compound, symmetry, case, functional, remark, result
melt-quenched amorphous B0.75P0.25O1.75, -, -, ML-r2SCAN with HSE06's shift, a learned potential made the glass; this method failed a lab check, predicted Tauc gap 7.67 eV
silver containing dissolved manganese at 900 kelvin, -, -, ML-DFT (r2SCAN), -, free energy of segregation to grain boundaries -0.01 eV
Li2AgAs, Cmcm, (111) surface, ML-r2SCAN+rVV10, -, surface energy 0.68 J/m²
melt-quenched amorphous Si0.53Ta0.3Sc0.17O2.065, -, -, an ML model of a learned potential, -, density 3.98 g/cm³
YbMgTc2O7, P-1, -, ML-DFT (r2SCAN), -, plasma frequency 0.67 eV
a-HfO2 with a largely disordered MoNb overlayer, -, -, ML-DFT (r2SCAN), a learned potential made the glass, unrelaxed work of separation 2.80 J/m²
tetragonal Ti2ZnMg, P4/mmm, (100) surface plane, ML-DFT (r2SCAN), -, surface energy 1.69 J/m²
AgNbO3/Na0.5Ag0.5SbO3 on KTa0.5Sb0.5O3(001), -, -, an ML model of a dielectric-dependent hybrid + spin-orbit coupling, this method failed a lab check, hole barrier from the first layer into the second 0.15 eV
monoclinic Fe3Si3WAu5, P21, -, ML-DFT (r2SCAN), -, formation energy 0.01 eV per atom
melt-quenched amorphous W0.52Sr0.28Si0.2O2.24, -, -, ML-DFT (r2SCAN), a learned potential made the glass, static dielectric constant 9.0
tetragonal LuAlAu2Sn2, P-4m2, (101) surface plane, ML-DFT (r2SCAN), -, surface energy 1.09 J/m²
amorphous Ti62Sr22La16 oxide, -, -, ML-r2SCAN+rVV10, a learned potential made the glass, Young's modulus 90 GPa
monoclinic Hf2ScIn5Au2O16, Pm, -, ML-hybrid DFT (HSE06), -, electronic permittivity 4.53
triclinic NiNb2F12, P-1, -, ML-r2SCAN+U+rVV10, -, shear modulus 18.5 GPa
orthorhombic Na4RbBr5, Immm, -, ML-r2SCAN+rVV10, -, mean electron effective mass 0.35 electron masses
Hg0.375Zn0.625S/Si0.59375Ge0.40625 grown on GaP(001), -, -, ML-HSE06 + spin-orbit coupling, this method failed a lab check, hole barrier from the first layer into the second -1.14 eV
melt-quenched amorphous Ga49Te51, -, -, ML-r2SCAN+D3, a learned potential made the glass, predicted gap without tail states 1.50 eV
monoclinic Nb2B20Ru5Pt3, C2/m, -, ML-DFT-PBEsol, -, resistivity at 300 K 27.0 μΩ cm
hexagonal InGaO3(11-20)/cubic MgRh2O4(100) junction, -, -, ML-r2SCAN+rVV10 with HSE06 band edges, -, valence offset (film less substrate) -1.50 eV
Si0.09375Ge0.90625/AlAs0.5625P0.4375 on In0.3125Ga0.6875P(001), -, -, ML-HSE06 + spin-orbit coupling, this method failed a lab check, hole barrier from the first layer into the second 1.42 eV
monoclinic TiSi39C40, Cm, -, ML-DFT (r2SCAN), -, bulk modulus 228 GPa
trigonal CaGa2Ge2, P-3m1, "Ga(i) migration, path: the easiest", ML-r2SCAN on a learned potential's paths, -, migration barrier 0.45 eV
melt-quenched amorphous Ge33S29Te38, -, -, an ML model of a learned potential, -, density 4.32 g/cm³
triclinic ZnGa4AgAsS6, P1, "(1-10) surface plane, from the bulk band edges", ML-hybrid DFT (HSE06), -, ionization potential 6.43 eV